Estimated by a model fitted to DFT

monoclinic hafnia, Y replacing Hf paired with Cr at an interstitial site | ML-predicted HSE06 | binding energy (positive if they attract) (Y_Hf(-1) + Cr_i(+3) → Y_Hf–Cr_i(+2)): 0.93 eV
4H-silicon carbide, interstitial C paired with Fe at an interstitial site | ML-HSE06 | binding energy (positive if they attract) (C_i(-1) + Fe_i(0) → C_i–Fe_i(-1)): 2.07 eV